README: all listed values are machine-learned estimates of what the stated method would give and should not be cited as calculations or measurements. Some random noise has been added.

With ML-estimated DFT-r2SCAN, the dopant segregation energy (best interface site relative to the semiconductor interior, negative if the interface is preferred) for the Al_Si substitutional defect at an interface site in the WNi4/Si(110) stack (remark: an idealized interface) is -1.39 eV.
We report the ML-estimated DFT-r2SCAN interface segregation energy (lowest-energy interface site minus semiconductor bulk site) for an interstitial Zn atom at an interface site in the Mo (bcc)/SiGe(110) stack (remark: an idealized interface) as -2.3 eV.
For the Co_i defect placed at the Ni4B3-on-Si(100) interface (remark: an idealized interface), the minimum segregation energy (interface minus semiconductor interior, at the most favourable site) expected from ML-estimated DFT-r2SCAN is -2.4 eV.
The ML-estimated DFT-r2SCAN value of the dopant segregation energy (best interface site relative to the semiconductor interior, negative if the interface is preferred) for the Se_Si substitutional defect at an interface site in the CuGa2/Si(111) stack (remark: an idealized interface) is -1.8 eV.
The segregation energy (energy change on moving the dopant from inside the semiconductor to its most stable interface site) for Zr at an interstitial site at the Ti/SiGe(110) interface (remark: an idealized interface), according to ML-estimated DFT-r2SCAN, is about -2.6 eV.
For the segregation energy (dopant energy at the best interface site minus that inside the semiconductor) of C on the Si sublattice at the junction of VN (rock salt) and Si(111) (remark: an idealized interface), ML-estimated DFT-r2SCAN yields about -0.61 eV.
Turning to one Cl atom in an interstitial position at the buried interface of Er-covered Si(100) (remark: an idealized interface), the ML-estimated DFT-r2SCAN dopant segregation energy (best interface site relative to the semiconductor interior, negative if the interface is preferred) amounts to -5.43 eV.
If you need the segregation energy (energy change on moving the dopant from inside the semiconductor to its most stable interface site) for one W atom in an interstitial position at the boundary between Si(111) and a film of ScNi2Ga (remark: an idealized interface), ML-estimated DFT-r2SCAN gives -2.71 eV.
